Surrogate-model predictions

| compound | symmetry | case | theory | remark | result |
|---|---|---|---|---|---|
| quartz (SiO2) | P3221 | Ge on Si's site next to P on O's site | ML-estimated HSE06 | shallow levels aren't counted | +4/+3 level relative to the VBM 0.08 eV |
| alpha-Al2O3 | - | nearest-neighbor pair of a sodium interstitial and tellurium substituting for oxygen | surrogate HSE06 | shallow levels aren't counted | transition level for +4/+3 relative to the VBM 0.37 eV |
| wurtzite GaN | - | Cl on N's site next to Mn on Ga's site | ML-HSE06 | - | E_B (neutral) 2.79 eV |
| 4H-SiC | - | Sc on the Si sublattice in the first coordination shell of H at an interstitial site | estimated HSE06 | - | binding energy for all-neutral constituents 3.55 eV |